This document contains no calculations or measurements, only machine-learned estimates of what each named method would give. Some random noise has been added.

What does ML-r2SCAN give for the bulk-to-interface segregation energy of interstitial Li at the interface that Si(111) forms with NbB (remark: an idealized interface)? -0.79 eV.
Turning to the amorphous Sc0.9Hf0.1O1.55/Si(001) interface with the As-on-Si substitution (remark: an idealized interface; a learned potential made the glass), the ML-r2SCAN segregation energy per dopant atom amounts to -0.3 eV.
Within ML-r2SCAN, the segregation energy (minimum dopant energy over interface sites minus its energy within the semiconductor) for one Sc atom in an interstitial position at an interface site in the Ta2Si/Si(001) stack (remark: an idealized interface) comes to -1.8 eV.
In ML-r2SCAN, the energy of segregation (dopant at the optimal interface site minus dopant in the semiconductor) associated with a single B interstitial at an interface site in the ZrCr2/Si(001) stack (remark: an idealized interface) is about -3.9 eV.
System: Sb occupying one Si site at the interface between amorphous La0.8Si0.2O1.6 and Si(001) (remark: an idealized interface; a learned potential made the glass); functional: ML-r2SCAN; segregation energy (energy change on moving the dopant from inside the semiconductor to its most stable interface site): 0.0 eV.
Modelling interstitial B at the interface between LaGe and Si(111) (remark: an idealized interface) with ML-r2SCAN, one finds that the bulk-to-interface transfer energy (dopant energy at the best interface site minus that in the semiconductor) is -3.2 eV.
In the case of one W atom in an interstitial position at the junction of TiRh3 and Si(001) (remark: an idealized interface), the best-site segregation energy from ML-r2SCAN is about -2.15 eV.
The ML-r2SCAN number for the best-site segregation energy (interface minus semiconductor interior) of an interface between NiSi and Ge(110) containing substitutional Sn (remark: an idealized interface) is -0.6 eV.
For one Ni atom in an interstitial position placed at the Cu-on-Si(001) interface (remark: an idealized interface), ML-r2SCAN gives the interface segregation energy (lowest-energy interface site minus semiconductor bulk site) as -0.75 eV.
In this work, the solute segregation energy (energy with the dopant at its preferred interface site less that with it in the semiconductor) for substitutional As at the junction of ZrSi2 (C49) and Ge(111) (remark: an idealized interface) at the ML-r2SCAN level is -1.9 eV.
According to ML-r2SCAN, the best-site segregation energy for substitutional Bi on the Si site at the interface that Si(001) forms with Ba (remark: an idealized interface) equals -1.4 eV.
The ML-r2SCAN number for the dopant segregation energy (best interface site relative to the semiconductor interior, negative if the interface is preferred) of a single S interstitial at the interface between CaSi and SiGe(001) (remark: an idealized interface) is -4.1 eV.
If you need the interface segregation energy (lowest-energy interface site minus semiconductor bulk site) for C on the Ge sublattice at the junction of Ca5Si3 and Ge(111) (remark: an idealized interface), ML-r2SCAN gives -0.6 eV.
Density functional theory with ML-r2SCAN puts the interface segregation energy for Be on the Si sublattice in the interfacial region of amorphous HfO2/Si3Ge(001) (remark: an idealized interface; a learned potential made the glass) at -1.3 eV.
Estimated dopant segregation energy (positive if the dopant prefers the semiconductor interior to every interface site) for the VSi2/Ge(111) heterointerface hosting one Mn atom in an interstitial position (remark: an idealized interface) (ML-r2SCAN): -3.75 eV.
Applied to interstitial vanadium in the interfacial region of YZn/SiGe(001) (remark: an idealized interface), ML-r2SCAN gives the segregation energy per atom (most stable interface position minus a position inside the semiconductor) as -2.4 eV.
The minimum segregation energy (interface minus semiconductor interior, at the most favourable site) obtained with ML-r2SCAN for an interface between amorphous SiO2 and Ge(001) containing substitutional S on the Ge site (remark: an idealized interface; a learned potential made the glass) is -1.59 eV.
